ML estimates (not simulated directly)

Crystal & Symmetry & Case & Functional & Ionization potential (IP) [eV] \\
\hline
SrZr4(PO4)6 & R-3 & (11-20) surface, from the bulk band edges & ML-hybrid DFT (HSE06) & 9.09 \\